Compound, Space group, System, Method, Valence band maximum below the vacuum level [eV]
LaCrRuO₆, No. 163, (101̄2)-oriented surface, ML-r2SCAN, 5.28
Ca2AlCrN4, C2, (10-1) surface, ML-r2SCAN, 2.64